These calculated values have been blurred a little, so none is exact

{"formula": "α-Al2O3", "case": "nitrogen in place of one oxygen atom next to a Cu_i interstitial", "xc": "approximate HSE06", "remark": "the host may rearrange around N_O–Cu_i(-2)", "location of ε(0/-2) above the valence band edge [eV]": 8.3}